Estimates for ideal, clean interfaces

## film of tetragonal TiSb2(112) on L12 VIr3(111)
surrogate r²SCAN+rVV10 results
work of separation (WoS): 3.1 J m-2